# Output of a DFT surrogate for known or invented materials (not calculations)

At the ML-DFT (r2SCAN) level, rhombohedral Ca6Sc2Zn3Ni10As13 (No. 146) shows a plasma frequency of 2.3 eV.
According to ML-DFT (r2SCAN), tetragonal TaNi6Ga (No. 123) has a plasma frequency of 2.2 eV.
At the ML-DFT (r2SCAN) level, orthorhombic Sr2Pd4Sn3 (No. 64) shows a plasma frequency of 3.6 eV.
At the ML-DFT (r2SCAN) level, tetragonal LaTi2Ir2 (No. 139) shows a plasma frequency of 3.5 eV.
According to ML-DFT (r2SCAN), tetragonal BaAgInSn2 (No. 119) has a plasma frequency of 2.9 eV.
At the ML-DFT (r2SCAN) level, trigonal Ba8Sr4Ni4Pt2Au9 (No. 164) shows a plasma frequency of 2.2 eV.
According to ML-DFT (r2SCAN), tetragonal Au2Zn2Sb (No. 139) has a plasma frequency of 7.1 eV.
According to ML-DFT (r2SCAN), rhombohedral CaLa2MgAu4 (No. 166) has a plasma frequency of 3.8 eV.